- Cu3Au(111)–single-layer MoS2 interface: ML-r²SCAN+rVV10 with HSE06 band edges (remark: this method failed a lab check) n-SBH 0.50 eV
- rhombohedral Ge8 O56 Sb1 V15 (R3): ML-r²SCAN formation energy per atom -2.23 eV atom⁻¹
- monoclinic Fe5 Si1 (C2/m): ML-r²SCAN resistivity ρ at 300 K 20.0 μΩ cm
- monoclinic Ga1 Sb1 Se4 (C2/m): ML-r²SCAN+rVV10 formation energy per atom -0.30 eV atom⁻¹
- Lu18P6Ir6O41 (P1): ML-r²SCAN predicted energy gap 1.09 eV
- Sr3HfO5 (Pmc21), (100) surface: an ML model of the study of adsorption in HSE06 (starting from r²SCAN's structures) energy of hydrogen adsorption with the Heyd–Scuseria–Ernzerhof (HSE06) functional 0.35 eV
- tetragonal Br6 Cd1 Cs2 Cu1 (I4/mmm): ML-HSE predicted energy gap 1.63 eV
- Mg4NiSb (Cmce): ML-r²SCAN bulk elastic modulus 52 GPa
- tetragonal ditantalum pentoxide (P4_2/mbc), (100) face: ML-r²SCAN ionization energy 7.36 eV
- NdTe(100) (Fm-3m)/NdBi(100) (Fm-3m) stack: ML-r²SCAN+rVV10 (remark: this method failed a lab check) work of interfacial separation 0.97 J/m²
- monoclinic Ag2 Au2 In1 (C2/c): ML-r²SCAN formation energy per atom -0.11 eV atom⁻¹
- Ag(001) on Si-ended RuSi(111) (caesium chloride structure): ML-r²SCAN+rVV10 (remark: this method failed a lab check) work of separation (WoS) 2.21 J/m²
- monoclinic F8 Hf1 Sn2 (C2/m), at a temperature of 300 K: ML-r²SCAN+U phonon thermal conductivity of the isotopically pure crystal 1.09 W/mK
- Al0.125Ga0.875Sb/Al0.5Ga0.5As0.3125Sb0.6875 on InAs0.6875P0.3125(001): ML-HSE06 with spin–orbit coupling (remark: this method failed a lab check) CBM of Al0.5Ga0.5As0.3125Sb0.6875 relative to Al0.125Ga0.875Sb 0.08 eV
- rhombohedral trithorium tetranitride (R-3m): ML-r²SCAN ε_∞ (r2SCAN) 8.1
- Ba3CaCo6Si14Ni18 (P-6), (12-30) surface: ML-r²SCAN r2SCAN-calculated adsorption energy E_ads for COOH -2.11 eV